Surrogate-model predictions for real and hypothetical materials (not calculations)

We ran ML-HSE06 + SOC on the Al<sub>0.375</sub>Ga<sub>0.625</sub>As<sub>0.8125</sub>P<sub>0.1875</sub>/GaSb<sub>0.25</sub>P<sub>0.75</sub> interface, pseudomorphic on GaAs(001) (remark: this method failed a lab check) and found that its valence band lineup (Al<sub>0.375</sub>Ga<sub>0.625</sub>As<sub>0.8125</sub>P<sub>0.1875</sub> measured from GaP<sub>0.75</sub>Sb<sub>0.25</sub>) is -0.4 eV.
When the Ga<sub>0.9375</sub>In<sub>0.0625</sub>P/AlAs interface, pseudomorphic on GaAs(001) is calculated with ML-HSE06 + SOC (remark: this method failed a lab check), the valence band lineup (In<sub>0.0625</sub>Ga<sub>0.9375</sub>P measured from AlAs) is 0.3 eV.
We ran ML-HSE06 + SOC on the InSb<sub>0.3125</sub>P<sub>0.6875</sub>/InAs interface, pseudomorphic on GaSb(110) (remark: this method failed a lab check) and found that its valence band lineup (InP<sub>0.6875</sub>Sb<sub>0.3125</sub> measured from InAs) is 0.1 eV.
We ran ML-HSE06 + SOC on the In<sub>0.125</sub>Al<sub>0.6875</sub>Ga<sub>0.1875</sub>N/AlN interface, pseudomorphic on GaN(0001) (remark: this method failed a lab check) and found that its valence band lineup (In<sub>0.125</sub>Al<sub>0.6875</sub>Ga<sub>0.1875</sub>N measured from AlN) is 0.2 eV.
We ran ML-HSE06 + SOC on the Ga<sub>0.625</sub>In<sub>0.375</sub>As/In<sub>0.25</sub>Al<sub>0.3125</sub>Ga<sub>0.4375</sub>As interface, pseudomorphic on InP(001) (remark: this method failed a lab check) and found that its valence band lineup (In<sub>0.375</sub>Ga<sub>0.625</sub>As measured from In<sub>0.25</sub>Al<sub>0.3125</sub>Ga<sub>0.4375</sub>As) is 0.1 eV.
We ran ML-HSE06 + SOC on the In<sub>0.125</sub>Ga<sub>0.875</sub>As<sub>0.8125</sub>Sb<sub>0.1875</sub>/Ga<sub>0.8125</sub>In<sub>0.1875</sub>P interface, pseudomorphic on In<sub>0.625</sub>Al<sub>0.375</sub>As(110) (remark: this method failed a lab check) and found that its valence band lineup (In<sub>0.125</sub>Ga<sub>0.875</sub>As<sub>0.8125</sub>Sb<sub>0.1875</sub> measured from In<sub>0.1875</sub>Ga<sub>0.8125</sub>P) is 0.4 eV.
We ran ML-HSE06 + SOC on the Al<sub>0.5</sub>In<sub>0.5</sub>As/In<sub>0.0625</sub>Al<sub>0.9375</sub>As<sub>0.25</sub>P<sub>0.75</sub> interface, pseudomorphic on InAs(110) (remark: this method failed a lab check) and found that its valence band lineup (In<sub>0.5</sub>Al<sub>0.5</sub>As measured from In<sub>0.0625</sub>Al<sub>0.9375</sub>As<sub>0.25</sub>P<sub>0.75</sub>) is 0.2 eV.
When Si0.125Ge0.875/Ge0.9375Sn0.0625 on AlAs0.5P0.5(110) is calculated with ML-HSE06 + SOC (remark: this method failed a lab check), the valence band lineup (Si<sub>0.125</sub>Ge<sub>0.875</sub> measured from Ge<sub>0.9375</sub>Sn<sub>0.0625</sub>) is -0.3 eV.
We ran ML-HSE06 + SOC on In0.6875Ga0.3125As0.375P0.625/In0.4375Al0.5625As on AlP0.3125Sb0.6875(110) (remark: this method failed a lab check) and found that its valence band lineup (In<sub>0.6875</sub>Ga<sub>0.3125</sub>As<sub>0.375</sub>P<sub>0.625</sub> measured from In<sub>0.4375</sub>Al<sub>0.5625</sub>As) is 0.1 eV.
We ran ML-HSE06 + SOC on the AlP<sub>0.9375</sub>As<sub>0.0625</sub>/Al<sub>0.25</sub>Ga<sub>0.75</sub>As<sub>0.125</sub>P<sub>0.875</sub> interface, pseudomorphic on Al<sub>0.3125</sub>Ga<sub>0.6875</sub>P(001) (remark: this method failed a lab check) and found that its valence band lineup (AlAs<sub>0.0625</sub>P<sub>0.9375</sub> measured from Al<sub>0.25</sub>Ga<sub>0.75</sub>As<sub>0.125</sub>P<sub>0.875</sub>) is -0.5 eV.
We ran ML-HSE06 + SOC on CdS0.5Se0.5/AlAs0.1875P0.25Sb0.5625 on Al0.125Ga0.875Sb(001) (remark: this method failed a lab check) and found that its valence band lineup (CdS<sub>0.5</sub>Se<sub>0.5</sub> measured from AlAs<sub>0.1875</sub>P<sub>0.25</sub>Sb<sub>0.5625</sub>) is -1.1 eV.
When GaAs0.625Sb0.375/In0.3125Al0.6875As on Zn0.125Cd0.875Se(001) is calculated with ML-HSE06 + SOC (remark: this method failed a lab check), the valence band lineup (GaAs<sub>0.625</sub>Sb<sub>0.375</sub> measured from In<sub>0.3125</sub>Al<sub>0.6875</sub>As) is 0.6 eV.
We ran ML-HSE06 + SOC on In0.5Al0.5As/In0.625Ga0.375P on Al0.75Ga0.25As(001) (remark: this method failed a lab check) and found that its valence band lineup (In<sub>0.5</sub>Al<sub>0.5</sub>As measured from In<sub>0.625</sub>Ga<sub>0.375</sub>P) is 0.3 eV.
When the Ga<sub>0.625</sub>Al<sub>0.375</sub>As/Al<sub>0.3125</sub>Ga<sub>0.6875</sub>As<sub>0.5625</sub>P<sub>0.4375</sub> interface, pseudomorphic on Al<sub>0.9375</sub>Ga<sub>0.0625</sub>As(001) is calculated with ML-HSE06 + SOC (remark: this method failed a lab check), the valence band lineup (Al<sub>0.375</sub>Ga<sub>0.625</sub>As measured from Al<sub>0.3125</sub>Ga<sub>0.6875</sub>As<sub>0.5625</sub>P<sub>0.4375</sub>) is 0.1 eV.
When the Ga<sub>0.625</sub>In<sub>0.375</sub>As/GaSb<sub>0.0625</sub>As<sub>0.9375</sub> interface, pseudomorphic on In<sub>0.375</sub>Ga<sub>0.625</sub>As(001) is calculated with ML-HSE06 + SOC (remark: this method failed a lab check), the valence band lineup (In<sub>0.375</sub>Ga<sub>0.625</sub>As measured from GaAs<sub>0.9375</sub>Sb<sub>0.0625</sub>) is -0.1 eV.
When In0.5Al0.375Ga0.125As/CdS0.125Se0.875 on InP(110) is calculated with ML-HSE06 + SOC (remark: this method failed a lab check), the valence band lineup (In<sub>0.5</sub>Al<sub>0.375</sub>Ga<sub>0.125</sub>As measured from CdS<sub>0.125</sub>Se<sub>0.875</sub>) is 0.6 eV.
We ran ML-HSE06 + SOC on the In<sub>0.625</sub>Al<sub>0.375</sub>As<sub>0.5</sub>Sb<sub>0.5</sub>/Zn<sub>0.3125</sub>Cd<sub>0.5625</sub>Mg<sub>0.125</sub>S interface, pseudomorphic on InP(001) (remark: this method failed a lab check) and found that its valence band lineup (In<sub>0.625</sub>Al<sub>0.375</sub>As<sub>0.5</sub>Sb<sub>0.5</sub> measured from Zn<sub>0.3125</sub>Cd<sub>0.5625</sub>Mg<sub>0.125</sub>S) is 1.8 eV.
When Al0.125Ga0.875As/InP on InP(001) is calculated with ML-HSE06 + SOC (remark: this method failed a lab check), the valence band lineup (Al<sub>0.125</sub>Ga<sub>0.875</sub>As measured from InP) is 0.5 eV.
We ran ML-HSE06 + SOC on the Si/In<sub>0.3125</sub>Al<sub>0.5</sub>Ga<sub>0.1875</sub>As<sub>0.25</sub>P<sub>0.75</sub> interface, pseudomorphic on GaAs(001) (remark: this method failed a lab check) and found that its valence band lineup (Si measured from In<sub>0.3125</sub>Al<sub>0.5</sub>Ga<sub>0.1875</sub>As<sub>0.25</sub>P<sub>0.75</sub>) is 0.4 eV.
When Hg0.25Mg0.75S/Si0.96875Ge0.03125 on Ge(110) is calculated with ML-HSE06 + SOC (remark: this method failed a lab check), the valence band lineup (Hg<sub>0.25</sub>Mg<sub>0.75</sub>S measured from Si<sub>0.96875</sub>Ge<sub>0.03125</sub>) is -1.7 eV.
When the Ga<sub>0.75</sub>In<sub>0.25</sub>As/In<sub>0.125</sub>Al<sub>0.8125</sub>Ga<sub>0.0625</sub>As<sub>0.5</sub>Sb<sub>0.5</sub> interface, pseudomorphic on InP(001) is calculated with ML-HSE06 + SOC (remark: this method failed a lab check), the valence band lineup (In<sub>0.25</sub>Ga<sub>0.75</sub>As measured from In<sub>0.125</sub>Al<sub>0.8125</sub>Ga<sub>0.0625</sub>As<sub>0.5</sub>Sb<sub>0.5</sub>) is 0.0 eV.
We ran ML-HSE06 + SOC on In0.3125Al0.6875As0.1875P0.8125/GaAs0.8125P0.1875 on GaAs0.625Sb0.375(001) (remark: this method failed a lab check) and found that its valence band lineup (In<sub>0.3125</sub>Al<sub>0.6875</sub>As<sub>0.1875</sub>P<sub>0.8125</sub> measured from GaAs<sub>0.8125</sub>P<sub>0.1875</sub>) is -0.7 eV.
When the Ga<sub>0.4375</sub>Al<sub>0.5625</sub>N/ZnO interface, pseudomorphic on GaN(0001) is calculated with ML-HSE06 + SOC (remark: this method failed a lab check), the valence band lineup (Al<sub>0.5625</sub>Ga<sub>0.4375</sub>N measured from ZnO) is -0.4 eV.
When the In<sub>0.0625</sub>Ga<sub>0.9375</sub>As<sub>0.5625</sub>Sb<sub>0.4375</sub>/Ga<sub>0.5</sub>In<sub>0.5</sub>As interface, pseudomorphic on GaAs(001) is calculated with ML-HSE06 + SOC (remark: this method failed a lab check), the valence band lineup (In<sub>0.0625</sub>Ga<sub>0.9375</sub>As<sub>0.5625</sub>Sb<sub>0.4375</sub> measured from In<sub>0.5</sub>Ga<sub>0.5</sub>As) is 0.4 eV.